Q: What does ML-HSE06 with spin-orbit coupling where it matters, averaged at 300 K, over all directions give for Li6LaBeSiAs5 (P1)?
A: The HSE06 mean hole effective mass mh* is 0.53 mₑ.

Task: estimate the ML-r²SCAN+rVV10 result for Li3CaTl6Ag2As3S14 (P-1).
Answer: valence-band hole effective mass 1.41 mₑ

Q: What does ML-r2SCAN give for Bi2Ge2O7 (P2_1/c)?
A: The valence-band hole effective mass is 2.21 mₑ.

Task: estimate the ML-r²SCAN+rVV10 result for Th2CdZnAs2N2 (Pccm).
Answer: valence-band hole effective mass 0.43 mₑ

Q: What does ML-r2SCAN give for K3PaSn2O6 (P-3m1)?
A: The valence-band hole effective mass is 1.36 mₑ.

Q: What does ML-r²SCAN+rVV10 give for CsBiZnTe3 (Cmcm)?
A: The valence-band hole effective mass is 0.48 mₑ.

Task: estimate the ML-r²SCAN+rVV10 result for KZnO2Br (Pmmn).
Answer: valence-band hole effective mass 2.13 mₑ

Task: estimate the ML-r²SCAN+rVV10 result for H10C7N7 (P2_12_12_1).
Answer: valence-band hole effective mass 10.9 mₑ